# Neural-network predictions for real and hypothetical materials (not calculations)

Task: estimate the ML-hybrid DFT (HSE06) result for a (100)-oriented surface of InGa7O12 (space group P-1) (from the bulk band edges).
Answer: ionization potential 8.88 eV

Task: estimate the ML-r2SCAN+rVV10 with HSE06 band edges result for AgMg(110) on LaAlO3(11−20) (rhombohedral perovskite structure).
Answer: n-type Schottky barrier 1.08 eV

Task: estimate the ML-r2SCAN+U result for Ce2Ge2O7 (space group P2_1/c).
Answer: bulk modulus K 93 GPa

Q: What does ML-r2SCAN+rVV10 give for a (102)-oriented surface of KNb3SiSn2O14 (space group P-1)?
A: The ionization potential is 6.64 eV.

Q: What does ML-r2SCAN+rVV10 give for C18H17N3OS (space group P-1)?
A: The hole eff. mass is 10.2 m_e.

Task: estimate the ML-r2SCAN+rVV10 result for the PdGa(100)/W5Si3(101) interface (remark: this method failed a lab check).
Answer: work of separation per unit area 3.15 J m-2

Task: estimate the ML-DFT (r2SCAN) result for amorphous Y49Mo33Ti18 oxide (remark: a learned potential made the glass).
Answer: static relative permittivity ε_r 18.8

Task: estimate the ML-r2SCAN+rVV10 with HSE06 band edges result for a film of hexagonal La(0001) on SrO(100) (remark: this method failed a lab check).
Answer: n-type Schottky barrier 0.48 eV

Q: What does ML-hybrid DFT (HSE06) give for Sc3SeS2 (space group Immm)?
A: The predicted bandgap is 0.00 eV.

Q: What does ML-DFT (r2SCAN) give for the (110) surface of KAc(CN2)2 (space group I422)?
A: The γ_surf is 0.56 J m-2.

Task: estimate the ML-r2SCAN with HSE06 band edges result for Ge substituting for P in ScUP2Au2O12 (space group C2/c) (remark: further charges may be stable).
Answer: charge-state transition level (0/-) referenced to the VBM 0.95 eV

Q: What does ML-DFT (r2SCAN) give for Sr3Pd2O5 (space group Immm)?
A: The shear modulus G is 60 GPa.

Q: What does ML-r2SCAN+rVV10 give for a (130)-oriented surface of Cs2HgSn (space group Cmcm)?
A: The γ_surf is 0.27 J m-2.

Task: estimate the ML-HSE06 with spin–orbit coupling result for the InxGa1−xAs (x = 0.8125)/InxAl1−xAs (x = 0.8125) heterojunction, strained to GaSb (001) (remark: this method failed a lab check).
Answer: conduction band offset ΔE_c (positive if lower in In0.8125Ga0.1875As) 0.24 eV

Task: estimate the ML-DFT (r2SCAN) result for NiTi9 (space group P4/mmm).
Answer: room-temperature resistivity 101 μΩ-cm

Task: estimate the ML-DFT (r2SCAN) result for a crystalline AgZr/amorphous ZrO2 gate stack, with 4.5 O/nm² at the interface (remark: a learned potential made the glass; this method failed a lab check).
Answer: eWF 3.56 eV